Surrogate-model predictions

ML-estimated r2SCAN+rVV10 run on hexagonal Sm (0001) on top of cubic ZrMo₂ (111) finished: W_sep = 3.67 J/m^2
ML-estimated r2SCAN+rVV10 run on Pnma ZrGe(110) on P63/mmc Mg(0001) finished: W_sep = 1.58 J/m^2
ML-estimated r2SCAN+rVV10 run on Pnnm RuP2(010) on R-3m B6P(01-12) finished: W_sep = 4.1 J/m^2
ML-estimated r2SCAN+rVV10 run on monoclinic BaTi₂O₅ (101̄) on top of tetragonal Ga₂AsP (100) [zincblende (110)] finished: W_sep = 1.04 J/m^2
ML-estimated r2SCAN+rVV10 run on hexagonal NiAs (101̄0) on top of tetragonal TiH₂ (112) finished: W_sep = 1.8 J/m^2
ML-estimated r2SCAN+rVV10 run on B2 TmTl (111) on top of orthorhombic TiGe₂ (010) finished: W_sep = 2.67 J/m^2
ML-estimated r2SCAN+rVV10 run on WC-type ZrTe (112̄0) on top of cubic CdTe (100) (remark: this method failed a lab check: work of separation) finished: W_sep = 1.07 J/m^2
ML-estimated r2SCAN+rVV10 run on cubic AuZn (111) on top of CsCl-type YAg (111) finished: W_sep = 3.31 J/m^2
ML-estimated r2SCAN+rVV10 run on orthorhombic Sb₂S₃ (100) on top of scheelite-type SrZnF₄ (001) finished: W_sep = 0.28 J/m^2
ML-estimated r2SCAN+rVV10 run on tetragonal Cu₂CdSiTe₄ (001) on top of tetragonal AgAlSe₂ (101) finished: W_sep = 0.45 J/m^2
ML-estimated r2SCAN+rVV10 run on rhombohedral Ca₂PI (101̄4) on top of monoclinic MgGeO₃ (111̄) finished: W_sep = 0.97 J/m^2
ML-estimated r2SCAN+rVV10 run on orthorhombic Ru₅Si₃ (010) on top of hexagonal YSF (0001) (remark: this method failed a lab check: work of separation) finished: W_sep = 0.77 J/m^2
ML-estimated r2SCAN+rVV10 run on hexagonal perovskite Ba₅Nb₄O₁₅ (0001) on top of hexagonal ScAl₃C₃ (0001) finished: W_sep = 1.82 J/m^2
ML-estimated r2SCAN+rVV10 run on tetragonal Cu₂S (100) on top of Nowotny–Juza LiZnP (110) finished: W_sep = 0.83 J/m^2
ML-estimated r2SCAN+rVV10 run on bcc Cs (100) on top of trigonal MgBe₂N₂ (101̄1) (remark: this method failed a lab check: work of separation) finished: W_sep = 0.22 J/m^2
ML-estimated r2SCAN+rVV10 run on inverse perovskite K₃AuO (100) on top of tetragonal WO₃ (001) finished: W_sep = 0.66 J/m^2